Approximate values from a learned model for real and hypothetical materials (not first-principles results).

When BeGeN₂ (Pna2₁) is calculated with ML-r2SCAN, the electron polaron effective mass is 0.392 m_e.